Surrogate-model predictions for materials that may not exist (not first-principles results):

* hexagonal MnAs(10-11)/β-SiB<sub>3</sub>(100) interface: ML-r2SCAN+rVV10 with HSE06 band edges (remark: this method failed a lab check) Schottky barrier to the conduction band 0.94 eV
* rhombohedral Zr<sub>6</sub>Eu<sub>2</sub>SeS<sub>3</sub> in R-3: ML-r²SCAN modulus of rigidity 47.9 GPa
* c-BN(001) with a TaV<sub>2</sub> overlayer: ML-r²SCAN interface energy per unit area 2.91 J/m^2
* trigonal MgZn<sub>2</sub>N<sub>2</sub> in P-3m1, Te<sub>Zn</sub> center: ML-HSE (remark: further charges may be stable) charge-state transition level (-/0) referenced to the VBM 1.40 eV
* orthorhombic BaCu<sub>2</sub>Al<sub>3</sub> in Cmcm: ML-r²SCAN free-carrier plasma frequency 2.83 eV
* amorphous HfO<sub>2</sub> with a NiRh metal gate, with 4.5 interfacial O atoms per nm²: ML-r²SCAN (remark: a learned potential made the glass) rigid work of separation 2.27 J/m^2
* orthorhombic Cu<sub>2</sub>CdGeS<sub>4</sub>(010)/fcc Pt(111) junction: ML-r2SCAN+rVV10 (remark: this method failed a lab check) interfacial work of separation 1.69 J/m^2
* interface of InP with InGaSb (In content 12.5%), coherently strained to (001)-oriented InP: ML-HSE06 with spin–orbit coupling (remark: this method failed a lab check) CBO (second layer relative to the first layer) 0.45 eV